Rough figures, taken from calculations and perturbed at random.

The approximate HSE06 + spin-orbit coupling result for the hole barrier from the first layer into the second of the Al0.4375Ga0.5625Sb–In0.25Al0.375Ga0.375As0.0625Sb0.9375 heterointerface, strained to InAs0.5625Sb0.4375 (001) is about 0.2 eV.
The approximate r²SCAN result for the migration barrier (within the (0 0 1) plane) of diffusion of O-site S via O vacancies in hexagonal zinc(II) oxide (P63mc, No. 186, wurtzite, q=0) (remark: In r2SCAN, at the highest saddle, a mostly filled level lies 0.18 eV above the host's conduction edge, so with that method's gap the defect may not hold this charge there) is about 3.00 eV.
At the approximate HSE06 level, the energy relative to the main interface site (in place of Si, in the third atomic layer of Si) for Sb incorporated on Ge or Si sites at the boundary between the Ge layer and the underlying Si(001) (incorporated dose: 1.69x10^14 at/cm2) is about 0.04 eV.
Method: approximate r²SCAN+rVV10 with HSE06 band edges; property: conduction offset (film less substrate); structure: R-3m Sb2Te3(0001) on Fd-3m La2Zr2O7(110); value: about -3.48 eV.
Here the binding energy (positive if they attract) (between neutral defects) for Al on Si's site next to N on C's site in 4H-SiC (P63mc) is given by approximate HSE06 as about 3.67 eV.
Evaluating the hole barrier from the lower sheet into the upper for a vertical WTeS/Mo0.5W0.5Te2 heterostructure of monolayers (remark: this method failed a lab check: barrier for holes) with approximate r²SCAN+rVV10 with HSE06 band edges gives about 1.30 eV.
Evaluating the binding energy (positive if they attract) (between neutral defects) for the Sc_Zr-Nb_Zr associate in m-zirconium oxide with approximate HSE06 gives about 3.38 eV.
Applied to the Hf_Al-Hf_Al associate in wurtzite aluminium nitride (P63mc, No. 186), approximate HSE06 gives the transition level above valence band (+2/+1) as 3.8 eV.
Density functional theory with approximate r²SCAN puts the migration barrier (within the (0 0 1) plane) for Zn migration by the interstitial mechanism in La2O3 (P-3m1, hexagonal, charge 0) at 0.86 eV.
